Estimated by a model fitted to DFT

LiTaO3, +5 state of the As interstitial, rhombohedral by ML-HSE06 => activation energy for migration 3.09 eV
3C-SiC, La_Si-Pt_C pair by ML-HSE06 => complex binding energy with E_F at the conduction band's bottom 0.66 eV
monoclinic ZrO2, substitutional S on the O sublattice next to an O_i interstitial by estimated HSE06 => binding energy (attraction positive) for S_O(+6) + O_i(0) → S_O–O_i(+6) 2.41 eV
wurtzite AlN, Ca on Al's site next to Na on Al's site by estimated HSE06 (remark: shallow levels aren't counted) => +1/0 ionization level above the VBM 0.55 eV
MgO in Fm-3m, Lu hopping via vacancies, rock-salt, on Mg's site, paired with a vacancy of Mg, charge -1 by ML-estimated r2SCAN => long-range migration barrier 3.02 eV
bulk 2H-WS2, As_S-N_S pair by ML-HSE06 (remark: shallow levels aren't counted) => ε(0/-1) above the valence band maximum 0.47 eV
zinc-blende GaAs, complex of Nb at a Ga site and a Te_As substitution by ML-predicted HSE06 => binding energy evaluated at the valence band's top -0.65 eV
fluorite CaF2, scandium atom occupying a calcium site beside a beryllium atom occupying a calcium site by estimated HSE06 (remark: shallow levels aren't counted) => position of the +1/0 level above the VBM 7.88 eV